ludwigite-type Ni2AlO2(BO3) was studied in ML-DFT-HSE06, where its electronic part of the relative permittivity (εel) equals 3.58.